Read every value below as a machine-learned estimate of what the stated method would give, not as a calculation or measurement. Some random noise has been added.

Going by surrogate HSE06, the binding energy (separated minus paired, all defects neutral) for Si substituting for O paired with Ni substituting for Al at nearest-neighbour distance in θ-Al2O3 should be 3.57 eV.
The surrogate r2SCAN number for the interfacial segregation energy of the Hf2Ni (relaxed from COD 1524523)/Ge(001) interface with the W interstitial (remark: an idealized interface) is -2.85 eV.
With the surrogate HSE06 functional, the pair dissociation energy (energy needed to split the neutral pair into isolated neutral defects) for Sn occupying one Al site adjacent to W occupying one Al site in θ-Al2O3 works out to -0.2 eV.
For the association energy (energy released on pairing, with all species neutral) of the Fe interstitial adjacent to Be occupying one Al site in Al2O3 (C2/m), surrogate HSE06 yields 6.48 eV.
For ScRu on Si(001) with the Te_Si substitutional defect at the interface (remark: an idealized interface), we find the surrogate r2SCAN bulk-to-interface segregation energy to be -1.5 eV.
For the defect-pair binding energy (all species neutral, positive for attraction) for the nearest-neighbour configuration of Co at a site normally held by Al and Ca on the Al sublattice in α-Al2O3, the surrogate HSE06 value is about 0.35 eV.
The surrogate HSE06 functional places the pair stabilization energy (energy saved by combining two neutral defects into a neutral complex) for substitutional Cl on the O site paired with a single W interstitial at nearest-neighbour distance in La2O3 (P-3m1) at -0.1 eV.
What does surrogate HSE06 give for the binding energy (drop in energy from two distant neutral defects to one neutral pair) of the nearest-neighbour pair of an empty O lattice site and Pd occupying one Si site in HfSiO4 (I41/amd)? 6.0 eV.
The surrogate HSE06 functional places the defect-pair binding energy for Ge containing a substitutional Re atom and an extra Co atom between lattice sites as nearest neighbours (remark: all defects neutral) at 1.4 eV.
At the surrogate HSE06 level, the attachment energy (one extra neutral interstitial joining a neutral cluster, positive if bound) for a monovacancy with three Te substituted in its first shell in Si (Fd-3m) with the N_i defect attached is about 1.7 eV.
In the surrogate HSE06 description of an interstitial Mn atom in the first coordination shell of Se occupying one N site in GaN (P63mc), the neutral binding energy (referenced to the two isolated neutral defects, positive if pairing is favoured) is 0.7 eV.
[surrogate HSE06] The defect binding energy (pair and separate parts all uncharged, positive means bound) for a vacancy left by a missing La atom adjacent to interstitial N in La2O3 is 2.0 eV.
Surrogate HSE06 puts the pairwise binding energy for interstitial Na in the first coordination shell of Zr at an interstitial site in germanium (remark: all defects neutral) at 0.85 eV.
In the case of an extra Ta atom between lattice sites at the junction of Ru2Si and SiGe(110) (remark: an idealized interface), the minimum segregation energy (interface minus semiconductor interior, at the most favourable site) from surrogate r2SCAN is -2.5 eV.
This section concerns W(110) on C-ended W2C(110) (ζ-Fe2N structure) with S impurities at 7.5e14 cm⁻² where the two meet (remark: this method has passed no lab check, and failed one on pairs that react), whose interfacial work of separation in surrogate r2SCAN+rVV10 is 0.97 J/m².
In the case of a single Cr interstitial next to interstitial B in zinc-blende InP, the defect-pair binding energy (all species neutral, positive for attraction) from surrogate HSE06 is 2.87 eV.
When one Nb atom in an interstitial position placed at the TiAl2-on-Si(001) interface (remark: an idealized interface) is treated with surrogate r2SCAN, the dopant segregation energy (positive if the dopant prefers the semiconductor interior to every interface site) is about -1.79 eV.
